* TaAl3/InAlP2 (001) Schottky contact: ML-r²SCAN with HSE06 band edges (remark: this method failed a lab check) p-SBH 1.3 eV
* YIr/c-BN (001) Schottky contact: ML-r²SCAN with HSE06 band edges (remark: this method failed a lab check) p-SBH 2.3 eV